Estimated by a model fitted to DFT

[ML-predicted r²SCAN+rVV10] rhombohedral LaCuO2 (01-12) with a rhombohedral RbHoSe2 (11-20) overlayer: work of separation = 0.89 J/m²
[ML-predicted r²SCAN+rVV10] CaF2-type NiSi2 (111) with a body-centered cubic Mo (111) overlayer: work of separation = 4.09 J/m²
[ML-predicted r²SCAN+rVV10] rhombohedral RbPrSe2 (10-14) with an orthorhombic RuB2 (001) overlayer (remark: this method failed a lab check: work of separation): work of separation = 1.6 J/m²
[ML-predicted r²SCAN+rVV10] tetragonal Zr3Si (100) with a cubic Laves phase HfMo2 (100) overlayer: work of separation = 4.5 J/m²
[ML-predicted r²SCAN+rVV10] tetragonal Cu2HgSiTe4 (001) with an antiferroelectric PbZrO3 (001) overlayer: work of separation = 0.75 J/m²
[ML-predicted r²SCAN+rVV10] cubic TiW (100) [bcc (100)] with a cubic Cu3Au (111) overlayer: work of separation = 3.47 J/m²
[ML-predicted r²SCAN+rVV10] ReO3-type ScF3 (100) with an orthorhombic Cu2GeTe3 (010) overlayer (remark: this method failed a lab check: work of separation): work of separation = 0.47 J/m²
[ML-predicted r²SCAN+rVV10] cubic RbBr (100) with a trigonal GeO2 (10-11) overlayer: work of separation = 0.54 J/m²
[ML-predicted r²SCAN+rVV10] rhombohedral MgTiO3 (0001) with a cubic ZrB12 (111) overlayer (remark: this method failed a lab check: work of separation): work of separation = 1.12 J/m²
[ML-predicted r²SCAN+rVV10] tetragonal Nb5Se4 (100) with a tetragonal Ti5Si4 (001) overlayer: work of separation = 1.8 J/m²
[ML-predicted r²SCAN+rVV10] I4/mmm Bi2O2Se(112) on Pmn21 Cu2CdSiSe4(010): work of separation = 0.47 J/m²
[ML-predicted r²SCAN+rVV10] tetragonal YPO4 (100) with a zircon-type HfSiO4 (100) overlayer: work of separation = 2.21 J/m²
[ML-predicted r²SCAN+rVV10] Nowotny–Juza LiZnP (110) with a cubic Nb3Pt (110) overlayer (remark: this method failed a lab check: work of separation): work of separation = 2.6 J/m²
[ML-predicted r²SCAN+rVV10] orthorhombic KCuO2 (010) with a tetragonal KInTe2 (110) overlayer: work of separation = 0.39 J/m²
[ML-predicted r²SCAN+rVV10] TiSi2 (001) [Fddd] with a L21 Co2FeGa (111) overlayer: work of separation = 4.48 J/m²
[ML-predicted r²SCAN+rVV10] cubic LiZn (110) with an orthorhombic TiGe2 (010) overlayer: work of separation = 1.8 J/m²
[ML-predicted r²SCAN+rVV10] hexagonal TaS2 (0001) with an α-Al (111) overlayer: work of separation = 1.15 J/m²
[ML-predicted r²SCAN+rVV10] cubic ZrRh3 (111) with a monoclinic CoGe (100) overlayer: work of separation = 3.78 J/m²
[ML-predicted r²SCAN+rVV10] wurtzite-stannite Cu2CdSiS4 (010) with a cubic Cs2SnCl6 (111) overlayer: work of separation = 0.26 J/m²
[ML-predicted r²SCAN+rVV10] triclinic Nb2Se9 (001) with a B1 KF (100) overlayer: work of separation = 0.17 J/m²
[ML-predicted r²SCAN+rVV10] cubic ZnSe (111)A with a hexagonal Hf5Si3 (0001) overlayer (remark: this method failed a lab check: work of separation): work of separation = 2.48 J/m²
[ML-predicted r²SCAN+rVV10] ReO3-type ScF3 (110) with a monoclinic Pt3Si (10-1) overlayer (remark: this method failed a lab check: work of separation): work of separation = 0.69 J/m²
[ML-predicted r²SCAN+rVV10] cubic YPt3 (100) with a rutile-type RuO2 (100) overlayer: work of separation = 2.62 J/m²
[ML-predicted r²SCAN+rVV10] cubic SrPd2 (100) with a CaCu5-type ThIr5 (10-10) overlayer: work of separation = 2.93 J/m²
[ML-predicted r²SCAN+rVV10] rhombohedral LiCoO2 (0001) with an orthorhombic Ni2Si (001) overlayer (remark: this method failed a lab check: work of separation): work of separation = 1.53 J/m²
[ML-predicted r²SCAN+rVV10] B1 KF (100) with a cubic ZnSe (100) overlayer: work of separation = 0.4 J/m²
[ML-predicted r²SCAN+rVV10] cubic ZrN (100) with a tetragonal Ti4O5 (100) overlayer: work of separation = 1.77 J/m²
[ML-predicted r²SCAN+rVV10] tetragonal Si3Ge (110) [diamond structure (100)] with a hexagonal MnSb (10-10) overlayer (remark: this method failed a lab check: work of separation): work of separation = 1.73 J/m²
[ML-predicted r²SCAN+rVV10] hexagonal Zr5Ge3 (0001) with a rhombohedral Pt2Te3 (0001) overlayer: work of separation = 1.93 J/m²
[ML-predicted r²SCAN+rVV10] hexagonal Ta3AlC2 (0001) with a face-centered cubic Pt (100) overlayer: work of separation = 6.78 J/m²
[ML-predicted r²SCAN+rVV10] cubic LaZn (110) with a monoclinic Pd5B2 (100) overlayer: work of separation = 3.11 J/m²
[ML-predicted r²SCAN+rVV10] cubic YIr2 (100) with a tetragonal CoPt (100) overlayer: work of separation = 4.23 J/m²